ML-HSE06 + SOC gives In0.125Ga0.875As0.8125P0.1875/AlP0.875Sb0.125 on In0.375Al0.625As(001) (remark: this method failed a lab check) a CBO (AlP0.875Sb0.125 − In0.125Ga0.875As0.8125P0.1875) of 0.00 eV.
ML-HSE06 + SOC gives the In0.3125Al0.6875N/ZnO heterojunction, pseudomorphic on GaN(0001) (remark: this method failed a lab check) a CBO (ZnO − In0.3125Al0.6875N) of -0.19 eV.
ML-HSE06 + SOC gives the In0.125Ga0.875As/Zn0.75Mg0.25S0.1875Se0.8125 heterojunction, pseudomorphic on AlAs(110) (remark: this method failed a lab check) a CBO (Zn0.75Mg0.25S0.1875Se0.8125 − In0.125Ga0.875As) of 0.23 eV.
ML-HSE06 + SOC gives the CdTe/In0.1875Ga0.8125As0.5Sb0.5 heterojunction, pseudomorphic on In0.625Al0.375Sb(001) (remark: this method failed a lab check) a CBO (In0.1875Ga0.8125As0.5Sb0.5 − CdTe) of -0.79 eV.
ML-HSE06 + SOC predicts that the Si0.6875Ge0.3125/AlAs0.9375P0.0625 heterojunction, pseudomorphic on GaAs(110) (remark: this method failed a lab check) has a CBO (AlAs0.9375P0.0625 − Si0.6875Ge0.3125) of 0.25 eV.
ML-HSE06 + SOC predicts that the Hg0.125Mg0.875S/MgS0.9375Se0.0625 heterojunction, pseudomorphic on Cd0.4375Mg0.5625S(110) (remark: this method failed a lab check) has a CBO (MgS0.9375Se0.0625 − Hg0.125Mg0.875S) of 0.63 eV.
ML-HSE06 + SOC predicts that the MgSe0.0625Te0.9375/CdTe heterojunction, pseudomorphic on CdTe(001) (remark: this method failed a lab check) has a CBO (CdTe − MgSe0.0625Te0.9375) of -0.95 eV.
ML-HSE06 + SOC gives the GaP0.375Sb0.625/In0.375Ga0.625As0.125P0.875 heterojunction, pseudomorphic on InP(110) (remark: this method failed a lab check) a CBO (In0.375Ga0.625As0.125P0.875 − GaP0.375Sb0.625) of -0.42 eV.
ML-HSE06 + SOC predicts that the AlAs/Al0.375Ga0.625As heterojunction, pseudomorphic on AlSb(001) (remark: this method failed a lab check) has a CBO (Al0.375Ga0.625As − AlAs) of -0.21 eV.
ML-HSE06 + SOC gives the Ge0.96875Sn0.03125/Al0.25Ga0.75As0.75Sb0.25 heterojunction, pseudomorphic on In0.375Al0.625As(001) (remark: this method failed a lab check) a CBO (Al0.25Ga0.75As0.75Sb0.25 − Ge0.96875Sn0.03125) of 0.37 eV.
ML-HSE06 + SOC gives MgSe0.5Te0.5/Al0.6875Ga0.3125Sb on ZnTe(001) (remark: this method failed a lab check) a CBO (Al0.6875Ga0.3125Sb − MgSe0.5Te0.5) of 0.04 eV.
ML-HSE06 + SOC gives the Al0.4375Ga0.5625As0.4375P0.5625/Al0.5Ga0.5As0.6875Sb0.3125 heterojunction, pseudomorphic on In0.0625Al0.9375As(001) (remark: this method failed a lab check) a CBO (Al0.5Ga0.5As0.6875Sb0.3125 − Al0.4375Ga0.5625As0.4375P0.5625) of 0.28 eV.
ML-HSE06 + SOC gives the In0.5625Al0.3125Ga0.125As/In0.4375Al0.5625As heterojunction, pseudomorphic on InP(001) (remark: this method failed a lab check) a CBO (In0.4375Al0.5625As − In0.5625Al0.3125Ga0.125As) of 0.32 eV.
ML-HSE06 + SOC predicts that the Al0.875Ga0.125As/In0.125Al0.875P0.9375Sb0.0625 heterojunction, pseudomorphic on In0.75Al0.25As(001) (remark: this method failed a lab check) has a CBO (In0.125Al0.875P0.9375Sb0.0625 − Al0.875Ga0.125As) of -0.25 eV.
ML-HSE06 + SOC gives In0.25Ga0.75As0.75Sb0.25/In0.6875Al0.3125As0.0625P0.9375 on In0.375Ga0.625As(001) (remark: this method failed a lab check) a CBO (In0.6875Al0.3125As0.0625P0.9375 − In0.25Ga0.75As0.75Sb0.25) of 0.50 eV.
ML-HSE06 + SOC predicts that the MgSe/InAs heterojunction, pseudomorphic on In0.25Ga0.75As(001) (remark: this method failed a lab check) has a CBO (InAs − MgSe) of -1.14 eV.
ML-HSE06 + SOC gives In0.5Ga0.5As0.25P0.75/ZnS0.625Se0.1875Te0.1875 on MgS(001) (remark: this method failed a lab check) a CBO (ZnS0.625Se0.1875Te0.1875 − In0.5Ga0.5As0.25P0.75) of 0.19 eV.
ML-HSE06 + SOC predicts that the Al0.75Ga0.25N/Mg0.25Cd0.125Zn0.625O heterojunction, pseudomorphic on ZnO(0001) (remark: this method failed a lab check) has a CBO (Mg0.25Cd0.125Zn0.625O − Al0.75Ga0.25N) of -1.20 eV.
ML-HSE06 + SOC predicts that the AlAs0.875Sb0.125/In0.125Al0.875As heterojunction, pseudomorphic on In0.75Al0.25As(001) (remark: this method failed a lab check) has a CBO (In0.125Al0.875As − AlAs0.875Sb0.125) of 0.07 eV.
ML-HSE06 + SOC predicts that the MgS0.125Se0.0625Te0.8125/Cd0.5625Mg0.4375Te heterojunction, pseudomorphic on GaSb(001) (remark: this method failed a lab check) has a CBO (Cd0.5625Mg0.4375Te − MgS0.125Se0.0625Te0.8125) of -0.37 eV.
ML-HSE06 + SOC predicts that the In0.5Ga0.5P/MgS0.6875Se0.3125 heterojunction, pseudomorphic on GaAs(110) (remark: this method failed a lab check) has a CBO (MgS0.6875Se0.3125 − In0.5Ga0.5P) of 0.36 eV.
ML-HSE06 + SOC gives the ZnSe/In0.1875Ga0.8125P heterojunction, pseudomorphic on GaAs(001) (remark: this method failed a lab check) a CBO (In0.1875Ga0.8125P − ZnSe) of 0.11 eV.
ML-HSE06 + SOC gives AlAs0.75P0.25/AlP on GaAs0.0625Sb0.9375(001) (remark: this method failed a lab check) a CBO (AlP − AlAs0.75P0.25) of -0.16 eV.
ML-HSE06 + SOC predicts that the In0.125Ga0.875As0.125Sb0.875/InAs0.8125P0.1875 heterojunction, pseudomorphic on InP(001) (remark: this method failed a lab check) has a CBO (InAs0.8125P0.1875 − In0.125Ga0.875As0.125Sb0.875) of -0.76 eV.
ML-HSE06 + SOC predicts that the GaAs0.6875P0.3125/AlAs0.3125P0.5625Sb0.125 heterojunction, pseudomorphic on Cd0.625Mg0.375S(110) (remark: this method failed a lab check) has a CBO (AlAs0.3125P0.5625Sb0.125 − GaAs0.6875P0.3125) of 0.15 eV.
ML-HSE06 + SOC predicts that ZnTe/Hg0.625Mg0.375Se0.5Te0.5 on ZnTe(110) (remark: this method failed a lab check) has a CBO (Hg0.625Mg0.375Se0.5Te0.5 − ZnTe) of -1.31 eV.
ML-HSE06 + SOC predicts that the CdS0.6875Se0.3125/In0.25Al0.125Ga0.625As heterojunction, pseudomorphic on Si0.21875Ge0.78125(110) (remark: this method failed a lab check) has a CBO (In0.25Al0.125Ga0.625As − CdS0.6875Se0.3125) of 0.52 eV.
ML-HSE06 + SOC gives In0.1875Ga0.8125As/In0.125Al0.3125Ga0.5625As0.625P0.375 on AlAs0.5625P0.4375(001) (remark: this method failed a lab check) a CBO (In0.125Al0.3125Ga0.5625As0.625P0.375 − In0.1875Ga0.8125As) of 0.43 eV.
ML-HSE06 + SOC gives the AlAs0.6875Sb0.3125/In0.6875Al0.3125P heterojunction, pseudomorphic on InP(001) (remark: this method failed a lab check) a CBO (In0.6875Al0.3125P − AlAs0.6875Sb0.3125) of -0.07 eV.
ML-HSE06 + SOC predicts that the GaAs0.125P0.625Sb0.25/Si0.875Ge0.0625Sn0.0625 heterojunction, pseudomorphic on Si0.5Ge0.5(001) (remark: this method failed a lab check) has a CBO (Si0.875Ge0.0625Sn0.0625 − GaAs0.125P0.625Sb0.25) of -0.54 eV.
ML-HSE06 + SOC gives the In0.625Al0.25Ga0.125As/In0.9375Al0.0625As0.6875Sb0.3125 heterojunction, pseudomorphic on InP(110) (remark: this method failed a lab check) a CBO (In0.9375Al0.0625As0.6875Sb0.3125 − In0.625Al0.25Ga0.125As) of -0.10 eV.
ML-HSE06 + SOC gives In0.5Al0.5As/In0.8125Ga0.1875As0.75P0.25 on InP(001) (remark: this method failed a lab check) a CBO (In0.8125Ga0.1875As0.75P0.25 − In0.5Al0.5As) of -0.54 eV.